In place of calculations or measurements, all entries below give a machine-learned model's estimate of what the named method would yield. Some random noise has been added.

Using ML-predicted HSE06, we find that the stepwise interstitial binding energy for an interstitial N atom added to the vacancy-dopant cluster N2V in Ge (remark: all defects neutral) is about 2.33 eV.
Entry for one Te atom in place of a host Ge atom and the N_Ge substitutional defect on neighbouring sites in Ge (Fd-3m): ML-predicted HSE06 defect binding energy (pair and separate parts all uncharged, positive means bound) = 2.0 eV.
With the ML-predicted HSE06 functional, the total binding energy (energy released on assembling the neutral cluster from isolated neutral defects) for the vacancy-dopant cluster Sn3GaV in Si works out to 3.68 eV.
We report the ML-predicted HSE06 trapping energy (energy released when the neutral cluster binds one more neutral interstitial) for a single SnV defect in silicon after capturing the Al interstitial as about 5.0 eV.
For a single O interstitial held at a vacant site bordered by one As in substitutional positions in silicon, the sequential binding energy (energy with which the preformed neutral cluster holds one further neutral interstitial) expected from ML-predicted HSE06 is about 2.8 eV.
